Values estimated by a neural network for materials that may not exist

crystal; space group; method; remark; result
amorphous Si47In36Sr17 oxide; -; ML-hybrid DFT (HSE06); a learned potential made the glass; estimated E_gap (incl. tail states) 4.55 eV
Ga₀.₄₇In₀.₃₆Al₀.₁₃Ti₀.₀₄O₁.₅₂ glass; -; ML-DFT (r2SCAN); a learned potential made the glass; zero-frequency dielectric constant 13.1
Zn2AsI; I-42d; ML-hybrid DFT (HSE06); -; estimated Eg 2.23 eV
junction between β-Ga₀.₇₅Al₁.₂₅O₃ and β-Ga₁.₅Al₀.₅O₃ grown on β-In₂O₃(010); -; an ML model of a dielectric-dependent hybrid + SOC; this method failed a lab check; conduction-band offset (β-Al₀.₅Ga₁.₅O₃ minus β-Al₁.₂₅Ga₀.₇₅O₃) -0.70 eV
BaTiO3/SrHfO3 on LaAlO3(001); -; an ML model of a dielectric-dependent hybrid + SOC; this method failed a lab check; conduction-band offset (SrHfO₃ minus BaTiO₃) 2.29 eV
Rh₃Au₂Si; Imma, #74; ML-DFT (r2SCAN); -; estimated Eg 0.00 eV
LaZnInTe3; P21/m; ML-r2SCAN+rVV10; -; shear modulus μ 15.1 GPa
amorphous Al0.9Sn0.1O1.55 on 4H-SiC; -; ML-r2SCAN with hybrid band edges; "a learned potential made the glass; this method failed a lab check"; conduction-band offset (Al₀.₉Sn₀.₁O₁.₅₅ minus 4H-SiC) 0.07 eV
NbVZnO₆; P1̄, #2; ML-DFT-PBEsol; -; estimated Eg 2.34 eV
Na₆CuH₈; Pm, #6; ML-DFT (r2SCAN); -; estimated Eg 0.71 eV
SrNb₂O₆(101)/BaSnF₆(101̄0); -; ML-r2SCAN+rVV10; this method failed a lab check; work of interfacial separation 0.89 J m-2
Sn(100) on a GaPO₄(011̄2) (berlinite type) substrate; -; ML-r2SCAN+rVV10; this method failed a lab check; work of separation (WoS) 0.50 J m-2